Properties predicted by machine learning for materials that may not exist (not first-principles results).

InNbO₄(110)/CuAlSe₂(101) heterostructure
functional: ML-r²SCAN+rVV10 with HSE06 band edges
barrier height for holes going from the film to the substrate: -3.1 eV

Sc₂Ti₂O₅S₂ (space group I4/mmm)
functional: ML-hybrid DFT (HSE06)
high-frequency dielectric constant ε∞: 5.9

Cs2HgS2 (space group I4/mmm), (105) surface
functional: ML-DFT (r2SCAN)
ionization potential: 4.0 eV

Mn₃CoAs₂ (space group P4̄m2)
functional: ML-DFT (r2SCAN)
ρ(300 K): 66 μΩ cm